Learned estimates of DFT results for possibly hypothetical materials.

Calculations on cerium(111) deposited on rhombohedral MoB2-type molybdenum diboride (01−12) with ML-r2SCAN+rVV10 (remark: this method failed a lab check) yield a work of interfacial separation per unit area of 3.75 J/m2.

With ML-r2SCAN+rVV10, we obtain for platinum(111) deposited on WC-terminated ζ-Fe2N-type ditungsten carbide (110) (remark: this method failed a lab check) a work of interfacial separation per unit area of 4.64 J/m2.

With ML-r2SCAN+rVV10, we obtain for cobalt aluminide (110) deposited on orthorhombic perovskite-type lanthanum indate (100) (remark: this method failed a lab check) a work of interfacial separation per unit area of 2.00 J/m2.

With ML-r2SCAN+rVV10, we obtain for iron(110) deposited on carbon(111) (diamond type) (remark: this method failed a lab check) a work of interfacial separation per unit area of 2.51 J/m2.

With ML-r2SCAN+rVV10, we obtain for tin(100) deposited on CuAl2-type ditantalum boride (101) (remark: this method failed a lab check) a work of interfacial separation per unit area of 2.99 J/m2.

Calculations on AgMg(110) deposited on gallium oxide (0001) (corundum type) with ML-r2SCAN+rVV10 (remark: this method failed a lab check) yield a work of interfacial separation per unit area of 1.77 J/m2.

Calculations on palladium(111) deposited on rock salt-type titanium carbide (001) with ML-r2SCAN+rVV10 (remark: this method failed a lab check) yield a work of interfacial separation per unit area of 3.21 J/m2.

Calculations on platinum(111) deposited on rock salt-type zirconium carbide (001) with ML-r2SCAN+rVV10 (remark: this method failed a lab check) yield a work of interfacial separation per unit area of 3.45 J/m2.

Calculations on hafnium(0001) deposited on CrB-type tantalum monoboride (111) with ML-r2SCAN+rVV10 (remark: this method failed a lab check) yield a work of interfacial separation per unit area of 4.63 J/m2.

Calculations on iridium(111) deposited on sinoite-type disilicon dinitride oxide (110) with ML-r2SCAN+rVV10 (remark: this method failed a lab check) yield a work of interfacial separation per unit area of 2.00 J/m2.

With ML-r2SCAN+rVV10, we obtain for rhodium(111) deposited on rock salt-type lithium fluoride (001) (remark: this method failed a lab check) a work of interfacial separation per unit area of 0.44 J/m2.

With ML-r2SCAN+rVV10, we obtain for chromium(110) deposited on B-terminated CuAl2-type ditantalum boride (001) (remark: this method failed a lab check) a work of interfacial separation per unit area of 4.84 J/m2.

With ML-r2SCAN+rVV10, we obtain for tin(100) deposited on MnP-type iridium monosilicide (010) (remark: this method failed a lab check) a work of interfacial separation per unit area of 2.16 J/m2.

Calculations on molybdenum(110) deposited on silicon nitride (0001) (β-silicon nitride type) with ML-r2SCAN+rVV10 (remark: this method failed a lab check) yield a work of interfacial separation per unit area of 3.08 J/m2.

With ML-r2SCAN+rVV10, we obtain for ruthenium aluminide (110) deposited on lithiophosphate-type lithium phosphate (110) (remark: this method failed a lab check) a work of interfacial separation per unit area of 0.57 J/m2.

Calculations on copper(111) deposited on fluorite-type barium fluoride (110) with ML-r2SCAN+rVV10 (remark: this method failed a lab check) yield a work of interfacial separation per unit area of 0.38 J/m2.

With ML-r2SCAN+rVV10, we obtain for titanium nitride (001) deposited on antifluorite-type lithium oxide (111) (remark: this method failed a lab check) a work of interfacial separation per unit area of 0.74 J/m2.

With ML-r2SCAN+rVV10, we obtain for Ca(111) on NaF(110) (rock salt structure) (remark: this method failed a lab check) a work of interfacial separation per unit area of 0.75 J/m2.

Calculations on molybdenum(110) deposited on wurtzite-type beryllium oxide (11−20) with ML-r2SCAN+rVV10 (remark: this method failed a lab check) yield a work of interfacial separation per unit area of 1.14 J/m2.

Calculations on Ag(001) on ZnAl2O4(001) (spinel structure) with ML-r2SCAN+rVV10 (remark: this method failed a lab check) yield a work of interfacial separation per unit area of 0.75 J/m2.

With ML-r2SCAN+rVV10, we obtain for titanium nitride (001) deposited on orthorhombic perovskite-type lanthanum scandate (100) (remark: this method failed a lab check) a work of interfacial separation per unit area of 1.30 J/m2.

With ML-r2SCAN+rVV10, we obtain for AgMg(110) deposited on rhombohedral trifluoride-type aluminum fluoride (10−10) (remark: this method failed a lab check) a work of interfacial separation per unit area of 0.55 J/m2.

With ML-r2SCAN+rVV10, we obtain for molybdenum(110) deposited on CrB-type tantalum monoboride (111) (remark: this method failed a lab check) a work of interfacial separation per unit area of 5.19 J/m2.

With ML-r2SCAN+rVV10, we obtain for gold(111) deposited on orthorhombic perovskite-type calcium zirconate (001) (remark: this method failed a lab check) a work of interfacial separation per unit area of 0.84 J/m2.